Machine-learning estimates for materials that may not exist (not calculations):

Calculations on the (001) facet of monoclinic yttrium zirconate (Y₂Zr₂O₇) (C2, No. 5) (from the bulk band edges) with ML-HSE yield an ionization energy of 7.14 eV.